Estimated by a model fitted to DFT

monoclinic HfO2, Ag on the Hf site next to a Cu_i interstitial; ML-estimated HSE06 (remark: shallow levels aren't counted); +1/0 level, VBM-referenced 0.98 eV
4H-SiC, O on C's site next to Pt on Si's site; ML-estimated HSE06 (remark: shallow levels aren't counted); transition level below conduction band (0/-1) 0.86 eV
corundum (Al2O3), single Cl interstitial paired with Ca substituting for Al at nearest-neighbour distance; estimated HSE06; binding energy in the neutral charge state 3.28 eV